Predictions of a model fitted to DFT for materials that may not exist.

Within ML-r2SCAN+rVV10, Be3 Hg1 Se4 in I4̄2m is found to have a B0 of 74 GPa.